crystal, space group, case, functional, migration barrier E_m [eV]
Ca4MnAs6Pd10, I212121, "calcium interstitial migration, path: the easiest", ML-r²SCAN on a learned potential's paths, 0.63